Estimates from a network trained on simulations for known or invented materials

Crystal  Functional  E$_{c}$ − E$_{F}$ at the interface [eV]
La(001) on Hf-ended SrHfO3(010) (orthorhombic perovskite structure)  ML-r²SCAN+rVV10 with HSE06 band edges  0.90